Estimated by a model fitted to DFT

Sc₅Ge₃(101̄0) (P6₃/mcm) on CaSnO₃(001) (Pnma) | ML-estimated r2SCAN+rVV10 (remark: this method failed a lab check: work of separation) | ideal work of separation (W_sep): 3.65 J m⁻²
Pnma Cr3C2(101) on Fm-3m PaN(100) | ML-estimated r2SCAN+rVV10 | ideal work of separation (W_sep): 3.35 J m⁻²
Zr₂Se(110) (Pnnm) on LaPb₃(100) (Pm3̄m) | ML-estimated r2SCAN+rVV10 | ideal work of separation (W_sep): 2.14 J m⁻²
Ta₃AlC₂(0001) (P6₃/mmc) on HfW₂(111) (Fd3̄m) | ML-estimated r2SCAN+rVV10 | ideal work of separation (W_sep): 6.72 J m⁻²
HfH₂(101) (I4/mmm) on WP₂(010) (Cmc2₁) | ML-estimated r2SCAN+rVV10 | ideal work of separation (W_sep): 2.25 J m⁻²
Mo(100) (Im3̄m) on GaS(0001) (P6₃/mmc) | ML-estimated r2SCAN+rVV10 (remark: this method failed a lab check: work of separation) | ideal work of separation (W_sep): 1.69 J m⁻²
Ni₃Se₂(101̄1) (R32) on Y₂C(0001) (R3̄m) | ML-estimated r2SCAN+rVV10 | ideal work of separation (W_sep): 2.71 J m⁻²
InBi(001) (P4/nmm) on MgO(100) (Fm3̄m) | ML-estimated r2SCAN+rVV10 (remark: this method failed a lab check: work of separation) | ideal work of separation (W_sep): 0.34 J m⁻²
Mo₃Ga(110) (Pm3̄n) on NaBr(100) (Fm3̄m) | ML-estimated r2SCAN+rVV10 (remark: this method failed a lab check: work of separation) | ideal work of separation (W_sep): 0.98 J m⁻²
WSi₂(110) (I4/mmm) on AgScSe₂(0001) (P3̄m1) | ML-estimated r2SCAN+rVV10 (remark: this method failed a lab check: work of separation) | ideal work of separation (W_sep): 1.41 J m⁻²
SrHfO₃(010) (Pnma) on SrS₂(112) (I4/mcm) | ML-estimated r2SCAN+rVV10 | ideal work of separation (W_sep): 1.19 J m⁻²
P-3m1 Ta2C(0001) on C2/m Ca3V2O8(11-2) | ML-estimated r2SCAN+rVV10 (remark: this method failed a lab check: work of separation) | ideal work of separation (W_sep): 2.32 J m⁻²